S₂SnTi₃ [Immm, No. 71], (150) facet
functional: ML-r²SCAN
work function: 3.91 eV

AsH₁₂N₃O₁₂P₂Zn₃ [P4, No. 75]
functional: ML-r²SCAN
shear modulus: 21.5 GPa